Estimates from a network trained on simulations:

When Hf₃Ag₄As₇Ir₇S₁₅ (P1̄) is calculated with ML-DFT-HSE06, the high-frequency relative permittivity is 11.2.
When V₂AlC (0001)/Hf₃Ge₂ (110) is calculated with ML-r²SCAN+rVV10 (remark: this method failed a lab check), the work of separation (WoS) is 4.53 J m-2.
When Na₃SI (Pnma) is calculated with ML-r²SCAN+rVV10, the K_0 is 20.9 GPa.
We ran ML-DFT-r2SCAN on Ag and Mg on each other's sites in AgMg2GaTe4 (I-42m) (charge: 0) and found that its antisite pair formation energy (nearby sites) is 0.30 eV.
When amorphous 62.6Y₂O₃·37.4SiO₂ is calculated with ML-r²SCAN+rVV10 (remark: a learned potential made the glass), the formation energy is -3.67 eV per atom.
When amorphous 60.2Ta₂O₅·16.8Al₂O₃·23PbO is calculated with ML-r²SCAN+rVV10 (remark: a learned potential made the glass), the elastic modulus is 80 GPa.
When the (11-20) surface of Co3PdSb4 (P63/mmc) is calculated with ML-DFT-r2SCAN, the work function is 4.69 eV.
We ran ML-HSE06+SOC on InP/Ga₀.₆₂₅Al₀.₃₇₅Sb on a (001) AlAs₀.₅₆₂₅Sb₀.₄₃₇₅ substrate (remark: this method failed a lab check) and found that its CBM of the second layer relative to the first layer is 0.61 eV.